Approximate values from a learned model for materials that may not exist

We ran ML-r²SCAN+rVV10 on C6H15N3OP2 (P-3, trigonal) (temperature: 300 K) and found that its isotopically pure lattice thermal conductivity is 1.9 W/m·K. We ran ML-DFT-r2SCAN on CuGeCoO4 (Imma, orthorhombic) (temperature: 300 K) and found that its isotopically pure lattice thermal conductivity is 12 W/m·K. When Ba3BP3O12 (Ibca) (at 300 K) is calculated with ML-DFT-r2SCAN, the isotopically pure lattice thermal conductivity is 0.9 W/m·K. When Hg2OCl (C2/c) (at 300 K) is calculated with ML-DFT-r2SCAN, the isotopically pure lattice thermal conductivity is 1.1 W/m·K. We ran ML-r²SCAN+rVV10 on SiAsSe (Pnna, orthorhombic) (temperature: 300 K) and found that its isotopically pure lattice thermal conductivity is 6 W/m·K. We ran ML-DFT-r2SCAN on Ti7Ga16PbO40 (P-1) (at 300 K) and found that its isotopically pure lattice thermal conductivity is 5 W/m·K. We ran ML-r²SCAN+rVV10 on Ag2Sr2AsPS6 (P1, triclinic) (temperature: 300 K) and found that its isotopically pure lattice thermal conductivity is 0.5 W/m·K. When Rb3LaCe2Se6 (C2/m) (at 300 K) is calculated with ML-r²SCAN+rVV10, the isotopically pure lattice thermal conductivity is 2.6 W/m·K. We ran ML-r²SCAN+rVV10 on Ba3Cu2Zn2Se4 (P-3m1) (at 300 K) and found that its isotopically pure lattice thermal conductivity is 1.8 W/m·K. We ran ML-DFT-r2SCAN on AlGa2O4 (R3m, rhombohedral) and found that its κL (avg., isotopically pure, 300 K, r2SCAN-BTE) is 12 W/m·K. We ran ML-DFT-r2SCAN on CuCd2O3 (Cmc2_1, orthorhombic) (temperature: 300 K) and found that its isotopically pure lattice thermal conductivity is 5 W/m·K. We ran ML-r²SCAN+rVV10 on BeCd2Te3 (P4_2/mnm, tetragonal) (temperature: 300 K) and found that its isotopically pure lattice thermal conductivity is 3 W/m·K. We ran ML-r²SCAN+rVV10 on Ga2Sn3S6 (R3, rhombohedral) and found that its κL (avg., isotopically pure, 300 K, r2SCAN-BTE) is 1.1 W/m·K. When ordered In2CSe0.5Te0.5 (I-4, tetragonal) (temperature: 300 K) is calculated with ML-DFT-r2SCAN, the isotopically pure lattice thermal conductivity is 8 W/m·K. We ran ML-DFT-r2SCAN on arsenic dioxide (P2_1, monoclinic) (temperature: 300 K) and found that its isotopically pure lattice thermal conductivity is 2.6 W/m·K. When CrSbSiO6 (P-31c, trigonal) (temperature: 300 K) is calculated with ML-r²SCAN+U, the isotopically pure lattice thermal conductivity is 29 W/m·K. When Li4Sc3Ge3O12Cl (P-43n) (at 300 K) is calculated with ML-DFT-r2SCAN, the isotopically pure lattice thermal conductivity is 6 W/m·K. When normal spinel nickel aluminate (temperature: 300 K) is calculated with ML-DFT-r2SCAN, the isotopically pure lattice thermal conductivity is 26 W/m·K. We ran ML-DFT-r2SCAN on HgCsSb (Cmcm, orthorhombic) and found that its κL (avg., isotopically pure, 300 K, r2SCAN-BTE) is 0.5 W/m·K. We ran ML-DFT-r2SCAN on Sc2MgF8 (C2/m, monoclinic) (temperature: 300 K) and found that its isotopically pure lattice thermal conductivity is 6 W/m·K. When ordered Sn0.5Ge0.5NbP3O12 (P2_12_12_1, orthorhombic) (temperature: 300 K) is calculated with ML-DFT-r2SCAN, the isotopically pure lattice thermal conductivity is 1.4 W/m·K. We ran ML-DFT-r2SCAN on NbAgBa3S6 (R-3c, rhombohedral) and found that its κL (avg., isotopically pure, 300 K, r2SCAN-BTE) is 0.7 W/m·K. When K8Mg4TeSe7 (Ibam) is calculated with ML-r²SCAN+rVV10, the κL (avg., isotopically pure, 300 K, r2SCAN-BTE) is 0.9 W/m·K. When Ge6Bi2As4Pb3S18 (P2/m, monoclinic) (temperature: 300) is calculated with ML-r²SCAN+rVV10, the κL (avg., isotopically pure, 300 K, r2SCAN-BTE) is 0.6 W/m·K. When LaB3O6 (C2/c) (at 300 K) is calculated with ML-DFT-r2SCAN, the isotopically pure lattice thermal conductivity is 6 W/m·K. We ran ML-r²SCAN+rVV10 on GaZn2AgSe4 (P2_1/c, monoclinic) (temperature: 300 K) and found that its isotopically pure lattice thermal conductivity is 1.7 W/m·K. We ran ML-r²SCAN+rVV10 on HfAgKS3 (P2_1/m, monoclinic) (temperature: 300 K) and found that its isotopically pure lattice thermal conductivity is 1.4 W/m·K. When La2TiO5 (Cmc21) is calculated with ML-DFT-r2SCAN, the κL (avg., isotopically pure, 300 K, r2SCAN-BTE) is 2.4 W/m·K. We ran ML-r²SCAN+D4 on HgAg2FeNaS4 (P2_1, monoclinic) and found that its κL (avg., isotopically pure, 300 K, r2SCAN-BTE) is 0.4 W/m·K. When AlRuFeNb (C2/m, monoclinic) (temperature: 300) is calculated with ML-DFT-r2SCAN, the κL (avg., isotopically pure, 300 K, r2SCAN-BTE) is 33 W/m·K. We ran ML-DFT-r2SCAN on AcInO3 (Pnma) (at 300 K) and found that its isotopically pure lattice thermal conductivity is 4 W/m·K. When Na2Tl2As2PdO7 (Cm, monoclinic) (temperature: 300) is calculated with ML-DFT-r2SCAN, the κL (avg., isotopically pure, 300 K, r2SCAN-BTE) is 0.7 W/m·K.